Estimates for ideal, clean interfaces

Compound & Theory & Remark & Work of separation (WoS) [J m-2] \\
\hline
rubidium bromide (100)/zirconium diselenide (0001) junction & ML-predicted r2SCAN+rVV10 & - & 0.2 \\
cadmium (10-11)/SrSn (111) junction & ML-predicted r2SCAN+rVV10 & - & 1.2 \\
iron (100)/Ti$_8$Se$_3$ (001) junction & ML-predicted r2SCAN+rVV10 & - & 3.8 \\
rhodium monotelluride (10-10)/gadolinium scandate (110) junction & ML-predicted r2SCAN+rVV10 & this method failed a lab check: work of separation & 0.6 \\
TmAu (110)/Ti$_2$Se (100) junction & ML-predicted r2SCAN+rVV10 & - & 2.6 \\
TmMg (110)/scandium diboride (10-11) junction & ML-predicted r2SCAN+rVV10 & - & 2.7 \\
cubic zirconia (110)/scandium aluminate (100) junction & ML-predicted r2SCAN+rVV10 & - & 2.4 \\
distrontium germanide (001)/Bi$_2$GeO$_5$ (110) junction & ML-predicted r2SCAN+rVV10 & - & 2 \\
molybdenum mononitride (10-11)/molybdenum (111) junction & ML-predicted r2SCAN+rVV10 & - & 3.9 \\
Nb$_6$C$_5$ (11-1)/tantalum diboride (0001) junction & ML-predicted r2SCAN+rVV10 & - & 4.1 \\
cadmium silicon arsenide (110)/silver tetrafluoroaurate (110) junction & ML-predicted r2SCAN+rVV10 & - & 1.1 \\
R-3c TeO3(01-12) on Pbcn Rh2O3(001) & ML-predicted r2SCAN+rVV10 & - & 2.4 \\
Pt$_3$Ge$_2$ (100)/lanthanum vanadate (001) junction & ML-predicted r2SCAN+rVV10 & this method failed a lab check: work of separation & 0.9 \\
Ti$_2$InN (0001)/HoHg (110) junction & ML-predicted r2SCAN+rVV10 & - & 3.2 \\
Sr$_4$As$_2$O (110)/cubic carbon (111) junction & ML-predicted r2SCAN+rVV10 & - & 0.9 \\
R3c BiAlO3(11-20) on P21/m HfSe3(001) & ML-predicted r2SCAN+rVV10 & - & 0.3 \\
P4/mmm TiAl(101) on I-42m Cu2ZnGeSe4(103) & ML-predicted r2SCAN+rVV10 & this method failed a lab check: work of separation & 2.2 \\
P21/c As2Se3(010) on Pm-3m BaSnO3(100) & ML-predicted r2SCAN+rVV10 & - & 0.4 \\
vanadium (100)/cesium auride (110) junction & ML-predicted r2SCAN+rVV10 & this method failed a lab check: work of separation & 1.5 \\
Ti$_2$InN (0001)/tungsten disilicide (101) junction & ML-predicted r2SCAN+rVV10 & - & 4.4 \\
P4/mmm CoPt(101) on P63/mmc Ti2AlN(0001) & ML-predicted r2SCAN+rVV10 & - & 5.5 \\
zirconium monotelluride (11-20)/LaCd (110) junction & ML-predicted r2SCAN+rVV10 & - & 1.5 \\
tetragonal KAgO(110)/orthorhombic Ag₂BaSnSe₄(010) interface & ML-predicted r2SCAN+rVV10 & - & 0.3 \\
dititanium oxide (01-11)/gold (110) junction & ML-predicted r2SCAN+rVV10 & - & 3 \\
thorium (100)/CaZnF$_4$ (001) junction & ML-predicted r2SCAN+rVV10 & this method failed a lab check: work of separation & 1.8 \\
germanium (111)/yttrium phosphate (100) junction & ML-predicted r2SCAN+rVV10 & - & 0.7 \\
P4/mmm MnPd(101) on Fd-3m LuIr2(100) & ML-predicted r2SCAN+rVV10 & - & 3.8 \\
Pm-3m ScPd3(100) on Fm-3m PbTe(100) & ML-predicted r2SCAN+rVV10 & this method failed a lab check: work of separation & 1.8 \\
niobium-tin (110)/vanadium dihydride (110) junction & ML-predicted r2SCAN+rVV10 & - & 4.4 \\
AlGaAs$_2$ (001) [zincblende (100)]/barium stannate (110) junction & ML-predicted r2SCAN+rVV10 & - & 1.1 \\
LaCuO$_3$ (01-12)/Nb$_3$Te$_4$ (10-10) junction & ML-predicted r2SCAN+rVV10 & - & 3.1 \\
IrGe (101)/scandium vanadate (101) junction & ML-predicted r2SCAN+rVV10 & this method failed a lab check: work of separation & 0.7 \\